Machine-learning estimates, not calculations

Crystal; Space group; Case; Theory; Remark; Result
Si; -; nitrogen–sodium defect pair (N_i–Na_i); ML-HSE; shallow levels aren't counted; transition level above valence band (+2/+1) 0.06 eV
hexagonal La2O3; -; interstitial sulfur diffusion, net charge 0; ML-predicted r²SCAN; -; migration barrier 0.93 eV
2H-WS2; P63/mmc; Br on S's site next to C on S's site; ML-estimated HSE; shallow levels aren't counted; transition level above valence band (0/-1) 0.88 eV
MgO; Fm-3m; As migration by the interstitial mechanism, rock-salt, charge 0; ML-estimated r²SCAN; -; migration barrier 0.58 eV
AlN; -; interstitial sulfur diffusion, doubly positive; ML-predicted r²SCAN; -; migration barrier 1.66 eV
alpha-Al2O3; R-3c; Cl on O's site next to Fe on Al's site; surrogate HSE; -; binding energy (positive if they attract) (Cl_O(-1) + Fe_Al(-2) → Cl_O–Fe_Al(-3)) 1.24 eV
m-HfO2; -; beryllium–selenium defect pair (Be_Hf–Se_O); estimated HSE; shallow levels aren't counted; transition level above valence band (+2/0) 2.27 eV
orthorhombic Si2N2O; -; interstitial chromium diffusion, triply positive; ML-estimated HSE; -; migration barrier 0.74 eV
β-Ga2O3; -; aluminum–iron defect pair (Al_Ga–Fe_Ga); ML-HSE; shallow levels aren't counted; transition level above valence band (0/-1) 3.78 eV
alpha-quartz SiO2; P3221, #154; tin–beryllium defect pair (Sn_Si–Be_i); surrogate HSE; -; binding energy (positive if they attract) (Sn_Si(0) + Be_i(0) → Sn_Si–Be_i(0)) 2.16 eV
diamond (C); -; platinum–copper defect pair (Pt_C–Cu_i); ML-estimated HSE; shallow levels aren't counted; transition level above valence band (-1/-2) 5.26 eV
ZrSiO4; I41/amd, #141; carbon–chlorine defect pair (C_O–Cl_i); ML-estimated HSE; -; binding energy (positive if they attract) (Fermi level at mid-gap) 2.61 eV
GaN; -; arsenic–chlorine defect pair (As_N–Cl_N); estimated HSE; shallow levels aren't counted; transition level above valence band (+2/0) 2.99 eV
zircon-type HfSiO4; -; carbon–potassium defect pair (C_O–K_i); ML-predicted HSE; -; binding energy (positive if they attract) (C_O(+1) + K_i(+1) → C_O–K_i(+2)) 0.39 eV
zinc-blende CdTe; F-43m; interstitial Mn next to interstitial O; ML-HSE; -; binding energy (positive if they attract) (between neutral defects) 0.25 eV
ZnGaInO4; P2/m, #10; lanthanum–hydrogen defect pair (La_Ga–H_i), modeled as an ordered alloy; ML-HSE; shallow levels aren't counted; transition level above valence band (+2/+1) 0.04 eV